compound & method & remark & result \\
\hline
a-Si0.63Ti0.16Sc0.14La0.07O1.309N0.391 & ML-r2SCAN meta-GGA & a learned potential made the glass & predicted gap with tail states 2.4 eV \\
a-As59Sb11Se30 (at.%) & ML-HSE06 hybrid DFT & a learned potential made the glass & predicted gap without tail states 1.7 eV \\
amorphous Al46Si35Y19 oxynitride with 25% N & ML-r2SCAN meta-GGA & a learned potential made the glass & predicted gap with tail states 3.5 eV \\
a-(SiO2)0.894(Al2O3)0.037(Y2O3)0.027(SrO)0.043 & ML-r2SCAN meta-GGA & a learned potential made the glass & predicted gap with tail states 4.8 eV \\